# Learned estimates of DFT results for possibly hypothetical materials (not first-principles results)

With ML-HSE06+SOC, we obtain for the junction between In0.375Ga0.625As0.125Sb0.875 and GaSb, (001) orientation, at the in-plane lattice constant of InP (remark: this method failed a lab check) an electron barrier from the first layer into the second of 0.29 eV.